Surrogate-model predictions

1. ScSb(100) (Fm-3m)/Nb(111) (Im-3m): ML-r2SCAN+rVV10 work of separation (WoS) 2.14 J m-2
2. RuAl(110) (Pm-3m)/Ti3Se4(10-10) (P63/m): ML-r2SCAN+rVV10 work of separation (WoS) 1.89 J m-2
3. MgO(100) (Fm-3m)/CsPbBr3(100) (Pm-3m): ML-r2SCAN+rVV10 work of separation (WoS) 0.4 J m-2
4. V3S(100) (I-42m)/PdSi(111) (Pnma): ML-r2SCAN+rVV10 work of separation (WoS) 3.04 J m-2
5. InGa3N4(010) (Cm) [wurtzite (11-20)]/CaSnO3(010) (Pnma): ML-r2SCAN+rVV10 work of separation (WoS) 2.91 J m-2
6. MoC(10-10) (P-6m2)/ScTaO4(110) (P2/c): ML-r2SCAN+rVV10 (remark: this method failed a lab check: work of separation) work of separation (WoS) 1.14 J m-2
7. Cmcm TiSi2(001) on R-3m Pt2Te3(0001): ML-r2SCAN+rVV10 work of separation (WoS) 0.89 J m-2
8. Pm-3m TbMg(100) on C2/m AlNbO4(20-1): ML-r2SCAN+rVV10 (remark: this method failed a lab check: work of separation) work of separation (WoS) 2.46 J m-2
9. P-62m TaN(11-20) on I4/mmm KrF2(112): ML-r2SCAN+rVV10 (remark: this method failed a lab check: work of separation) work of separation (WoS) 1.53 J m-2
10. I4/mmm Mn3Ga(001) on Fm-3m Al(110): ML-r2SCAN+rVV10 work of separation (WoS) 3.27 J m-2
11. Cmcm Pd3Te2(010) on I4/m Nb5Se4(110): ML-r2SCAN+rVV10 work of separation (WoS) 1.44 J m-2
12. HfSe3(001) (P21/m)/Na3Sb(0001) (P63/mmc): ML-r2SCAN+rVV10 work of separation (WoS) 0.57 J m-2
13. MnPt(101) (P4/mmm)/InP(100) (F-43m): ML-r2SCAN+rVV10 (remark: this method failed a lab check: work of separation) work of separation (WoS) 2.16 J m-2
14. ZrPtGe(100) (Pnma)/TmOI(001) (P4/nmm): ML-r2SCAN+rVV10 (remark: this method failed a lab check: work of separation) work of separation (WoS) 1.15 J m-2
15. Pm-3m SrZrO3(110) on P63/mmc WSe2(0001): ML-r2SCAN+rVV10 work of separation (WoS) 0.35 J m-2
16. AuSn(10-10) (P63/mmc)/Sr(10-11) (P63/mmc): ML-r2SCAN+rVV10 work of separation (WoS) 2.22 J m-2
17. NbSi2(10-10) (P6222)/LiTl(100) (Pm-3m): ML-r2SCAN+rVV10 work of separation (WoS) 1.93 J m-2
18. P6/mmm TiB2(10-11) on I41md NbP(001): ML-r2SCAN+rVV10 work of separation (WoS) 4.01 J m-2
19. Ni3Se2(01-12) (R32)/B6As(10-11) (R-3m): ML-r2SCAN+rVV10 (remark: this method failed a lab check: work of separation) work of separation (WoS) 1.45 J m-2
20. Fe3Si(100) (Fm-3m)/LaAlO3(110) (Pm-3m): ML-r2SCAN+rVV10 (remark: this method failed a lab check: work of separation) work of separation (WoS) 1.86 J m-2
21. P21/c Ag2SiS3(001) on F-43m YPtSb(100): ML-r2SCAN+rVV10 work of separation (WoS) 1.29 J m-2
22. CaGeN2(001) (I-42d)/BeS(100) (F-43m): ML-r2SCAN+rVV10 work of separation (WoS) 1.93 J m-2
23. Fm-3m NaCl(110) on R-3m Ba3P2O8(0001): ML-r2SCAN+rVV10 work of separation (WoS) 0.36 J m-2
24. ZrRh3(110) (Pm-3m)/ZnSe(110) (F-43m): ML-r2SCAN+rVV10 (remark: this method failed a lab check: work of separation) work of separation (WoS) 2.28 J m-2